Surrogate-model predictions for real and hypothetical materials (not calculations).

| compound | symmetry | system | method | remark | result |
|---|---|---|---|---|---|
| Ag(001) bonded to Hf-terminated HfB2(0001) | - | - | ML-r2SCAN+rVV10 | this method failed a lab check | work of separation 3.28 J/m² |
| FeCo3Mo8N2 | Fd-3m | - | ML-DFT-r2SCAN | - | predicted band gap 0.00 eV |
| CoSnF6 | R-3 | - | ML-DFT-HSE06 | - | predicted band gap 4.19 eV |
| Mo3Al2N | P4132 | interchange of one Al atom and one Mo atom, charge: 0 | ML-DFT-r2SCAN | - | energy to exchange two nearby atoms 1.18 eV |